Learned estimates of DFT results for real and hypothetical materials

single-layer Bi2Se3/Zn(0001) interface by ML-r²SCAN+rVV10 with HSE06 band edges (remark: this method failed a lab check) -> Φ_Bn -0.78 eV
Fe [Im-3m], dilute Se solute by ML-r2SCAN meta-GGA -> heat of solution with respect to the pure elemental solute 0.97 eV
Bi4SeS2 [R-3m], (01-15) surface by ML-r²SCAN+rVV10 -> electron work function 4.17 eV
MnZr2Si2(20-1) [C2/m, No. 12] by ML-RPBE -> E_ads(H) from RPBE -0.46 eV
Cd7Mg4Po3Se8 [Cmm2, No. 35] by ML-r²SCAN+rVV10 -> CBM effective mass 0.133 m0
Te45Se44Ge11 glass by ML-r²SCAN+rVV10 (remark: a learned potential made the glass) -> gravimetric density 5.00 g/cm³
Mg0.54Si0.46O1.01N0.3 glass by an ML model of a learned potential -> specific mass 2.78 g/cm³
Si0.69Al0.18Zr0.13O0.52N0.93 glass by ML-r²SCAN+rVV10 (remark: a learned potential made the glass) -> formation energy relative to the pure elements -1.82 eV per atom
single-layer InSe/Zn(0001) interface by ML-r²SCAN+rVV10 with HSE06 band edges (remark: this method failed a lab check) -> Φ_Bn 0.21 eV
ordered K1.25Na0.75MoO4 [P1, No. 1], interstitial hydrogen (H_i), in the growth environment that most promotes this defect by ML-r²SCAN with HSE06 band edges (remark: further charges may be stable) -> formation energy with the Fermi level at midgap 0.51 eV
WAlSr3N5 [C2/c, No. 15], antisite nitrogen on the tungsten sublattice (N_W) by ML-HSE06 hybrid DFT (remark: further charges may be stable) -> (+/0) charge transition level above the VBM 1.52 eV
TeO3 [P-1] by ML-r²SCAN, quasi-harmonic to first order -> r²SCAN orientation-averaged coefficient of linear thermal expansion at 300 K 7.8 10⁻⁶/K